Surrogate-model predictions

Within estimated r²SCAN+rVV10, Cmcm Zr3AlN(010) on Cmcm Pd3S(001) is found to have a work of separation W_sep of 4.38 J m⁻². trigonal Sm2O2S (01-11) covered by monoclinic TiO (001) was studied in estimated r²SCAN+rVV10 (remark: this method failed a lab check: work of separation), where its work of separation W_sep equals 2.16 J m⁻². rhombohedral Y6WO12 (10-11) covered by hexagonal Os (10-11) was studied in estimated r²SCAN+rVV10 (remark: this method failed a lab check: work of separation), where its work of separation W_sep equals 2.42 J m⁻². Fm-3m La(111) on P-3m1 Sc2C(0001) was studied in estimated r²SCAN+rVV10, where its work of separation W_sep equals 1.9 J m⁻². Within estimated r²SCAN+rVV10, Cu (001) bonded to HfSi (210) (remark: this method has passed no lab check, and failed one on pairs that react) is found to have a work of separation W_sep of 3.21 J m⁻². Within estimated r²SCAN+rVV10, Ibam SiSe2(110) on R-3c TeO3(01-12) is found to have a work of separation W_sep of 0.61 J m⁻². Pb(111) on YSi(010) (CrB structure) was studied in estimated r²SCAN+rVV10 (remark: this method has passed no lab check, and failed one on pairs that react), where its work of separation W_sep equals 1.35 J m⁻². Within estimated r²SCAN+rVV10, Im-3m Nb(111) on Fm-3m Fe3Si(111) is found to have a work of separation W_sep of 4.67 J m⁻².